Machine-learning estimates, not calculations

formula & theory & remark & separation work [J m-2] \\
\hline
hexagonal TaGe2(10-11)/cubic Cu3TaS4(100) interface & ML-r2SCAN+rVV10 & this method failed a lab check: work of separation & 0.85 \\